Ti26Cd6Sn2P2C7 in P1, No. 1
functional: ML-r²SCAN
interband ε2 (2 eV): 18.1

MgCu5Zn2 in Immm, No. 71
functional: ML-r²SCAN
interband ε2 (2 eV): 7.2